Rough figures, taken from calculations and perturbed at random.

As for gallium hopping between interstitial positions in zircon-type ZrSiO₄ (I4₁/amd, singly positive), the upper bound on the migration barrier (in all three dimensions) with approximate r2SCAN comes out at 2.05 eV.
Approximate HSE06 binding energy (positive if they attract) (between neutral defects) for a niobium dopant on a tin site next to an aluminum dopant on a tin site (Nb_Sn–Al_Sn) in rutile tin dioxide (P4₂/mnm): 2.8 eV.
Evaluating the segregation energy (from the interior of InP) for an interstitial fluorine atom at the interface of In₀.₅Al₀.₅As grown on (001)-oriented InP (areal density 0.72 × 10¹⁴ cm⁻²) with approximate r2SCAN gives about -0.49 eV.
System: Mg migration by the interstitial mechanism in InGaZnO4 (P2/m, ordered crystalline, charge +2); functional: approximate r2SCAN; migration barrier (along [0 1 0]): 1.33 eV.
Evaluating the conduction offset (film less substrate) for a film of Li₃NbO₄(100) on NaMgAs(001) with approximate r2SCAN+rVV10 with HSE06 band edges gives about -0.45 eV.
For reference, the approximate HSE06 binding energy (positive if they attract) (between neutral defects) for a hafnium dopant on a germanium site next to a hafnium dopant on a germanium site (Hf_Ge–Hf_Ge) in alpha-quartz germanium dioxide (P3₁21) is about -0.37 eV.
For the energy relative to the main interface site (in place of Ge, in the second atomic layer of Si0.5Ge0.5) of selenium occupying Ge or Si lattice sites at the interface of Si₀.₅Ge₀.₅ on (110)-oriented silicon (areal density 1.19 × 10¹⁴ cm⁻²) (remark: the alloy is an ordered stand-in), approximate r2SCAN yields about 0.05 eV.
At the approximate HSE06 with spin–orbit coupling level, the hole barrier from the first layer into the second for In0.375Al0.625As/AlAs0.5Sb0.5 on InP(110) is -0.2 eV.
Approximate HSE06 segregation energy (from the interior of GaAs) for the Al-on-Ga or Al-on-In substitutional defect at the interface of In₀.₂₅Ga₀.₇₅As on (001) GaAs (areal density 1.56 × 10¹⁴ cm⁻²): about 0.00 eV.
We consider As migration by the vacancy mechanism in Ge (Fd-3m, diamond-cubic, on Ge's site, paired with a vacancy of Ge, charge -2, unpaired electrons: 1) (remark: At the lowest form or the saddle a carrier is only weakly bound, and spreads over much of the supercell; The program warned of excitonic_instability at the lowest form or on the highest hop, so an electronic state may not be the lowest), for which the approximate HSE06 migration barrier (in all three dimensions) is about 0.44 eV.
The table lists the approximate r2SCAN segregation energy (from the interior of Si0.5Ge0.5) for In in place of Ge or Si at the interface of Si0.5Ge0.5 on Si(110) (1.19×10¹⁴ per cm²) (remark: the alloy is an ordered stand-in) as about 0.11 eV.
With approximate HSE06 with spin–orbit coupling, the hole barrier from the first layer into the second for Hg0.625Zn0.0625Cd0.3125S/ZnSe0.9375Te0.0625 on InP(001) is -0.24 eV.
The entry for PtSeS on Mo0.75W0.25Te2 (remark: this method failed a lab check: barrier for holes) records the approximate r2SCAN+rVV10 with HSE06 band edges hole barrier from the lower sheet into the upper as 1.78 eV.
